Estimates from a network trained on simulations for real and hypothetical materials (not simulated directly).

ML-DD-RSH-CAM run on Tm3Y5O12 (space group Pmna), interstitial O (remark: further charges may be stable; 4f levels left out) finished: charge-state transition level (+/0) referenced to the VBM = 1.6 eV
ML-r2SCAN with HSE06 band edges run on Ca3TeO6 (space group P2_1/c), F at the O position (FO) (remark: further charges may be stable) finished: charge-state transition level (+/0) referenced to the VBM = 3.9 eV
ML-r2SCAN with HSE06 band edges run on LiPtRhO4 (space group P2/m), Rh self-interstitial (Rh_i) (remark: further charges may be stable) finished: charge-state transition level (+/0) referenced to the VBM = 1.5 eV
ML-HSE06 run on BiCuW2O8 (space group P-1), Ca on Cu's site (remark: further charges may be stable) finished: charge-state transition level (+/0) referenced to the VBM = 1.8 eV